α-CdTeO3 / ML-DFT-r2SCAN / orientation-averaged linear expansion coefficient α(300 K) 11.0 10⁻⁶/K